At the ML-r2SCAN+rVV10 level, Tl2TiNpTe4 [P2/m] shows a calculated density of 7.83 g/cm3.
At the ML-r2SCAN+D4 level, BiHgO2Br [Amm2] shows a calculated density of 8.73 g/cm3.
At the ML-r2SCAN meta-GGA level, Sn₅S₆ [P1̄] shows a calculated density of 4.59 g/cm3.
According to ML-r2SCAN+rVV10, AcNbSe₄ [P2/c] has a calculated density of 6.26 g/cm3.
At the ML-r2SCAN meta-GGA level, Pt₂AuSc₇ [P3m1] shows a calculated density of 7.06 g/cm3.
At the ML-r2SCAN meta-GGA level, Ba5SrO6 [C2/m] shows a calculated density of 5.88 g/cm3.
At the ML-r2SCAN meta-GGA level, Ca₂Mg₂Ga [Cmcm] shows a calculated density of 2.47 g/cm3.
According to ML-r2SCAN+rVV10, Tl2SrMo6Se6S2 [P1] has a calculated density of 6.97 g/cm3.
At the ML-r2SCAN+rVV10 level, C₁₇H₁₄FNO₂ [P1̄] shows a calculated density of 1.44 g/cm3.
According to ML-HSE06+D3, ZnC₆H₂O₄N₂·2H₂O [P1̄] has a calculated density of 2.24 g/cm3.
At the ML-r2SCAN meta-GGA level, Pt₂TiGa [P6₃/mmc] shows a calculated density of 13.3 g/cm3.
According to ML-r2SCAN+rVV10, K5Zn17Se28 [P1] has a calculated density of 4.63 g/cm3.
According to ML-r2SCAN+rVV10, FrRbCd2Br6 [Pmn21] has a calculated density of 5.04 g/cm3.
At the ML-r2SCAN meta-GGA level, Sr₉DyAl₉Ga₆ [C2/m] shows a calculated density of 4.05 g/cm3.
According to ML-r2SCAN+rVV10, Ca₂ZnSbP [Cmc2₁] has a calculated density of 3.93 g/cm3.
At the ML-GGA-PBEsol level, Ni₃ZnGe₂ [P6/mmm] shows a calculated density of 8.00 g/cm3.
According to ML-r2SCAN+U, NiCrIrO₆ [P4₂nm] has a calculated density of 7.53 g/cm3.
According to ML-r2SCAN meta-GGA, Sc₄Pt₃Sn [R3̄m] has a calculated density of 9.7 g/cm3.
At the ML-r2SCAN meta-GGA level, SbPdAuAl₂ [P1] shows a calculated density of 8.34 g/cm3.
According to ML-r2SCAN+rVV10, La₃MgW [Pm3̄m] has a calculated density of 6.67 g/cm3.
At the ML-r2SCAN meta-GGA level, Cs6Rb2HfSn3O12 [P1] shows a calculated density of 5.10 g/cm3.
At the ML-r2SCAN meta-GGA level, SrAs2S2O4 [P63] shows a calculated density of 3.37 g/cm3.
According to ML-r2SCAN+U, Ac2CdPuO6 [C2/m] has a calculated density of 9.3 g/cm3.
At the ML-r2SCAN meta-GGA level, La₂Cu₃Si [Fmmm] shows a calculated density of 6.55 g/cm3.